| crystal | symmetry | system | method | remark | result |
|---|---|---|---|---|---|
| Na3US4 | Cmmm | - | ML-HSE | - | estimated VBM–CBM gap 2.36 eV |
| Au(110)–single-layer ZrSe2 interface | - | - | ML-r2SCAN+rVV10 | - | ideal work of separation (unrelaxed) 0.82 J/m2 |
| Ge3Bi7TeO19 | P2/m, monoclinic | - | ML-r²SCAN | - | formation enthalpy -1.37 eV/atom |
| double-layer MnPS4 | - | - | ML-r2SCAN+rVV10 | this method failed a lab check | work of separation 0.256 J/m2 |
| (010) GaGe2Si4As surface | Pmm2, orthorhombic | - | ML-r²SCAN | - | surface formation energy 1.09 J/m2 |
| Ge26As16S58 glass | - | - | ML-r2SCAN+D3 | a learned potential made the glass | energy of formation (E_form) -0.19 eV/atom |
| Ag4V2O7 (silver pyrovanadate) | C2/c, monoclinic | - | ML-r²SCAN | without LO-TO splitting | top zone-centre optical mode 872 cm-1 |
| VNbB2 | P2, monoclinic | - | ML-r²SCAN | - | resistivity ρ at 300 K 16.6 μΩ cm |
| In0.0625Al0.4375Ga0.5N/In0.0625Al0.625Ga0.3125N on Al0.1875Ga0.8125N(0001) | - | - | ML-HSE06 + SOC | this method failed a lab check | conduction band discontinuity ΔEc (positive if higher in the second layer) 0.23 eV |
| AlAs0.25Sb0.75–ZnSe0.0625Te0.9375 heterointerface grown on In0.8125Ga0.1875P(001) | - | - | ML-HSE06 + SOC | this method failed a lab check | conduction band discontinuity ΔEc (positive if higher in the second layer) 0.43 eV |
| Y2Al4O9 | R-3c | - | ML-r²SCAN | - | formation enthalpy -3.43 eV/atom |
| AgNbS | Pnma | (100) surface | an ML model of the study of adsorption in HSE06 (starting from r2SCAN's structures) | - | HSE06 adsorption energy of H -0.10 eV |